Values estimated by a neural network for known or invented materials:

Crystal  Space group  Case  Functional  Remark  Result
amorphous Mg65Si20B15 oxynitride with 16% N  -  -  ML-r2SCAN+rVV10  a learned potential made the glass  modulus of elasticity in tension 114 GPa
Cr  Im-3m  germanium dissolved at low concentration  ML-r2SCAN meta-GGA  -  E_sol relative to the pure solute element 0.01 eV
Cu2HgSiS4  I-42m  -  ML-r2SCAN+rVV10  -  incompressibility 85 GPa
CoAl2Se4 (121)  I-4  from the bulk band edges  ML-r2SCAN+rVV10  -  ionisation energy 6.52 eV
Ba2MgPt2 (123)  Immm  -  ML-r2SCAN meta-GGA  -  electron work function 2.53 eV
CdAl4P4Se  Cm  -  ML-r2SCAN+rVV10 and HSE06  -  ε_∞ 7.10
VZn on amorphous HfO2  -  -  ML-r2SCAN meta-GGA  a learned potential made the glass  W_sep (unrelaxed) 1.48 J m⁻²
BaZr0.75Ti0.25O3/KTaO3 heterojunction, (001) orientation, at the in-plane lattice constant of PbTiO3  -  -  an ML model of a dielectric-dependent hybrid + spin-orbit coupling  this method failed a lab check  VBO (BaZr0.75Ti0.25O3 relative to KTaO3) 0.04 eV
GdSi contact on H-terminated diamond(001)  -  -  ML-r2SCAN meta-GGA  -  interface energy 1.43 J m⁻²
Sr3Hf2O7  I4/mmm  -  ML-r2SCANh  -  static dielectric constant κ 45.7
C11H15BrO5  P21  -  ML-r2SCAN+rVV10  -  predicted bandgap energy 4.28 eV
amorphous Zr54Pb46 oxide  -  -  ML-r2SCAN+rVV10  a learned potential made the glass  density 6.71 g/cm3